orthorhombic Li$_4$NiSn$_4$O$_{12}$ (space group Ccce)
functional: ML-DD-r2SCANH with spin-orbit coupling
excess of the least direct gap over the band gap by DD-r2SCANH: 0.034 eV